# Surrogate-model predictions for known or invented materials (not first-principles results)

Compound & Method & E$_{c}$ − E$_{F}$ at the interface [eV] \\
\hline
interface between Ni(001) and Ga$_{2}$O$_{3}$(0001) (corundum type) & ML-r2SCAN+rVV10 with HSE06 band edges & 1.57 \\